ML-r2SCAN+rVV10 shifted to the HSE06 gap gives C19H13Br5O2 [#9] a birefringence at long wavelengths of 0.239.

ML-r2SCAN+rVV10 shifted to the HSE06 gap gives Si10H20O2 [#4] a birefringence at long wavelengths of 0.046.

ML-r2SCAN shifted to the HSE06 gap gives Ga2Ba3P2N2 [#75] a birefringence at long wavelengths of 0.187.

ML-r2SCAN+rVV10 shifted to the HSE06 gap gives Si2H6S [#96] a birefringence at long wavelengths of 0.040.

ML-r2SCAN+rVV10 shifted to the HSE06 gap gives PbZn6O2(SeO3)2Cl5 [C2/m] a birefringence at long wavelengths of 0.053.

ML-r2SCAN shifted to the HSE06 gap predicts that CeLaH2O2 [#187] has a birefringence at long wavelengths of 0.042.

ML-r2SCAN shifted to the HSE06 gap predicts that RbNa2SbO4 [#119] has a birefringence at long wavelengths of 0.0178.

ML-r2SCAN shifted to the HSE06 gap gives RbLiHgO2 [P3m1] a birefringence at long wavelengths of 0.241.

ML-r2SCAN+rVV10 shifted to the HSE06 gap predicts that C7H8ClCuNS [#2] has a birefringence at long wavelengths of 0.30.

ML-r2SCAN+U shifted to the HSE06 gap predicts that NiS2N8 [#146] has a birefringence at long wavelengths of 0.35.

ML-r2SCAN+U+rVV10 shifted to the HSE06 gap predicts that cobalt(III) chloride [#143] has a birefringence at long wavelengths of 0.145.

ML-r2SCAN+U+rVV10 shifted to the HSE06 gap predicts that In5NiCs2 [#1] has a birefringence at long wavelengths of 0.66.

ML-r2SCAN+U shifted to the HSE06 gap gives CeSrS2I [#160] a birefringence at long wavelengths of 0.044.

ML-r2SCAN+rVV10 shifted to the HSE06 gap predicts that HfY2O4F2 [#164] has a birefringence at long wavelengths of 0.034.

ML-r2SCAN shifted to the HSE06 gap predicts that PdAgF6 [#9] has a birefringence at long wavelengths of 0.163.

ML-r2SCAN shifted to the HSE06 gap gives TaCa3N3 [#63] a birefringence at long wavelengths of 1.25.

ML-r2SCAN shifted to the HSE06 gap gives WBa4N4Br2 [#11] a birefringence at long wavelengths of 0.031.

ML-r2SCAN shifted to the HSE06 gap gives Ag2NiCd12Be3Np3O27 [#160] a birefringence at long wavelengths of 0.091.

ML-r2SCAN+rVV10 shifted to the HSE06 gap gives C26H18Cs6Mg2O2 [#146] a birefringence at long wavelengths of 0.043.

ML-r2SCAN+rVV10 shifted to the HSE06 gap gives Ca2BaK3Sb2As [#38] a birefringence at long wavelengths of 0.063.

ML-r2SCAN+rVV10 shifted to the HSE06 gap predicts that Al3AgAs2Te2 [#115] has a birefringence at long wavelengths of 0.049.

ML-r2SCAN shifted to the HSE06 gap predicts that Cr2PN3 [#36] has a birefringence at long wavelengths of 0.32.

ML-r2SCAN shifted to the HSE06 gap gives Sr2N2S [#164] a birefringence at long wavelengths of 0.223.

ML-r2SCAN+rVV10 shifted to the HSE06 gap predicts that YLiKCl5 [#15] has a birefringence at long wavelengths of 0.0191.

ML-r2SCAN+rVV10 shifted to the HSE06 gap gives YAgSnSe3 [P3m1] a birefringence at long wavelengths of 0.135.

ML-r2SCAN shifted to the HSE06 gap gives Dy2Y6HfSi3Ni4O24 [#2] a birefringence at long wavelengths of 0.037.

ML-r2SCAN shifted to the HSE06 gap predicts that Ta4Ti3Ba2O18 [#14] has a birefringence at long wavelengths of 0.057.

ML-r2SCAN+rVV10 shifted to the HSE06 gap gives C15H17N3OS [#2] a birefringence at long wavelengths of 0.33.

ML-r2SCAN+rVV10 shifted to the HSE06 gap gives K2SrCd2Te4 [C2/m] a birefringence at long wavelengths of 0.068.

ML-r2SCAN shifted to the HSE06 gap predicts that monoclinic Li3Sc2P3O12 has a birefringence at long wavelengths of 0.0165.

ML-r2SCAN+rVV10 shifted to the HSE06 gap gives Al6TiLi2Rb2Te6Se7 [#2] a birefringence at long wavelengths of 0.156.

ML-r2SCAN+rVV10 shifted to the HSE06 gap predicts that Cs2SiN2 [#71] has a birefringence at long wavelengths of 0.144.